Estimated by a model fitted to DFT

According to ML-HSE06, F replacing a C atom beside Bi replacing a C atom in 4H-SiC has a binding energy (positive if they attract) (Bi_C(+1) + F_C(+3) → Bi_C–F_C(+4)) of -0.46 eV.

According to ML-HSE06, interstitial Cl next to interstitial Na in silicon has a binding energy (positive if they attract) (Cl_i(+1) + Na_i(+1) → Cl_i–Na_i(+2)) of -0.06 eV.

At the ML-predicted HSE06 level, the Mo_Hf-W_Hf pair in monoclinic HfO2 in P21/c shows a binding energy in the neutral charge state of 0.05 eV.

According to estimated HSE06, one F atom in an interstitial position directly beside the In_Zn substitutional defect in wurtzite ZnO has a binding energy (positive if they attract) (In_Zn(+1) + F_i(0) → In_Zn–F_i(+1)) of 0.14 eV.

According to ML-predicted HSE06, a vacancy on the As sublattice immediately neighbouring a single Co interstitial in CuAu-I ordered InGaAs2 in P-4m2 (an ordered alloy) has a binding energy with pair and constituents neutral of 0.48 eV.

According to ML-estimated HSE06, Sn on Ge's site next to interstitial Be in diamond-cubic Ge in Fd-3m has a charge-conserving binding energy for Sn_Ge(0) + Be_i(0) → Sn_Ge–Be_i(0) of 0.16 eV.

According to ML-HSE06, Be on the In sublattice paired with a single Lu atom replacing In at nearest-neighbour distance in c-In2O3 has a pair binding energy for a Fermi level at mid-gap of 0.14 eV.

At the ML-estimated HSE06 level, Te on O's site next to interstitial C in rock-salt MgO shows a binding energy (positive if they attract) (Te_O(0) + C_i(0) → Te_O–C_i(0)) of 0.74 eV.

According to surrogate HSE06, a nearest-neighbor pair of Zn replacing an Al atom and K replacing an Al atom in α-Al2O3 has a defect-pair binding energy for K_Al(-1) + Zn_Al(-1) → K_Al–Zn_Al(-2) of 0.1 eV.

According to estimated HSE06, substitutional P on the Al sublattice paired with an Al atom at an interstitial site in wurtzite AlN in P63mc has a binding energy (positive if they attract) (P_Al(0) + Al_i(+1) → P_Al–Al_i(+1)) of 3.51 eV.

At the estimated HSE06 level, the F-on-N substitution directly beside a single Be interstitial in alpha-GaN shows a complex binding energy, F_N(0) + Be_i(+2) + 2 e⁻ → F_N–Be_i(0) of 1.22 eV.

According to surrogate HSE06, germanium in place of one silicon atom paired with sulfur replacing a nitrogen atom in β-Si3N4 in P63/m has a binding energy in the neutral charge state of 0.78 eV.